Surrogate-model predictions

Compound  Functional  Remark  Work of separation W_sep [J/m^2]
Rh(111)/V-terminated V₃Si(111) (A15 structure) interface  ML-predicted r2SCAN+rVV10  this method has passed no lab check, and failed one on pairs that react  5.35